## ScPtAg2 (I4/mmm)
ML-r2SCAN results
modulus of rigidity (G): 46.6 GPa

## Ti3WC4 (I4/mmm)
ML-r2SCAN results
modulus of rigidity (G): 223 GPa